# Neural-network predictions

crystal	space group	system	functional	remark	result
Sn4PS2Cl	C2	-	ML-r²SCAN+rVV10	-	hole mass 0.40 m_e
RuRaO₄	Pnma, No. 62	at a temperature of 300 K	ML-r²SCAN	-	isotopically pure lattice thermal conductivity 0.82 W/(m K)
amorphous Sb44Ag56	-	-	ML-r²SCAN+rVV10	a learned potential made the glass	density 8.14 g/cm³
TiC₂O₆	P-3, No. 147	interstitial oxygen (Oᵢ) diffusion, ion charge: -2, path: the easiest	ML-HSE06 on a learned potential's paths	-	migration barrier 0.83 eV
ZnBe2SeS2	Cmc21	P on S's site	an ML model of the study of a defect (r²SCAN, against HSE06's band edges, with one trapped carrier's self-interaction removed)	further charges may be stable	defect's formation energy in mid-gap, under the growth that favours it 0.24 eV
C₇H₇NO₆Mg	C2/c, No. 15	-	ML-HSE	-	predicted band gap 4.56 eV
ZrCuRbTe₂S(010) surface	Cmcm, No. 63	-	ML-r²SCAN+rVV10	-	work function 1.82 eV
GaYF6	R-3	-	ML-r²SCAN	-	hole mass 10.1 m_e
AgAu2Al3O6	Fm-3m	at 300 K	ML-r²SCAN	-	isotopically pure lattice thermal conductivity 20.1 W/(m K)
junction between NaSbO₃ and LaAlO₃, (001) orientation, at the in-plane lattice constant of LaAlO₃	-	-	an ML model of a dielectric-dependent hybrid+SOC	this method failed a lab check	electron barrier from the first layer into the second 2.52 eV
Cmcm ScGe2(010) on Pnma CaSnO3(100)	-	-	ML-r²SCAN+rVV10 with HSE06 band edges	this method failed a lab check	electron barrier -0.02 eV
Bi₄TiZr₂O₁₂	P-42m, No. 111	-	ML-HSE	-	electronic permittivity 5.30
Ba4Cu3Ag	Pmm2	-	ML-HSE	-	predicted band gap 0.00 eV
Sc₂SiBSe	R3m, No. 160	-	ML-r²SCAN	without LO-TO splitting	highest zone-center phonon 635 cm-1
BiLi₃S₃	R3c, No. 161	-	ML-r²SCAN	-	shear modulus 17.3 GPa
Sc₄Y₃Te₅AsSe	I4/m, No. 87	-	ML-r²SCAN	-	shear modulus 36.8 GPa
Al₇Mg₂	Pmc2₁, No. 26	-	ML-GGA-PBEsol	-	formation energy 0.01 eV/atom
P6₃/mmc C(0001)/Fm-3m RbCl(110)	-	-	ML-r²SCAN+rVV10 with HSE06 band edges	this method failed a lab check	electron barrier 3.82 eV
Al₁₀ZnO₁₆	Cm, No. 8	-	ML-r²SCAN	-	formation energy -3.17 eV/atom
Zr₂ON₂	P1, No. 1	-	ML-r²SCAN	without LO-TO splitting	highest zone-center phonon 755 cm-1
Ba	Fm-3m	(331) surface	ML-r²SCAN+rVV10	-	surface energy 0.40 J/m2
Y2SiC	P63/mmc	-	ML-GGA-PBEsol	-	predicted band gap 0.00 eV
Ir(001)/RuSi(110) (caesium chloride structure) stack	-	-	ML-r²SCAN+rVV10	this method failed a lab check	work of separation 5.09 J/m²
In₂HgTe₃Se	P2₁2₁2₁, No. 19	-	ML-r²SCAN+rVV10	-	electron effective mass 0.101 m_e
CuLiO	I4/mmm, No. 139	magnesium on the copper site (Mg_Cu)	ML-HSE	further charges may be stable	transition level above valence band (0/-1) 2.34 eV
LaRh₂GeBi	P4/nmm, No. 129	neutral lanthanum vacancy (V_La), La-rich conditions	ML-r²SCAN	-	formation energy 4.12 eV
Ta3Al on amorphous Al2O3	-	-	ML-r²SCAN	a learned potential made the glass; this method failed a lab check	effective work function 3.80 eV
MgCd4	P4/mmm	(100) surface	ML-r²SCAN	-	surface energy 0.59 J/m2
SnScOx glass (Sn:Sc = 62:38)	-	-	ML-r²SCAN+rVV10	a learned potential made the glass	density 5.67 g/cm³
junction between AlₓGa₁₋ₓAs (x = 0.1875) and In₀.₃₇₅Al₀.₆₂₅As₀.₁₂₅P₀.₈₇₅, (001) orientation, at the in-plane lattice constant of GaAs	-	-	ML-HSE06+SOC	this method failed a lab check	electron barrier from the first layer into the second -0.05 eV
Sc(0001)/ML WSe₂ junction	-	-	ML-r²SCAN+rVV10	-	unrelaxed work of separation 1.82 J/m²
TiSi2 on N-terminated diamond(001)	-	-	ML-r²SCAN	-	interface energy 2.15 J/m²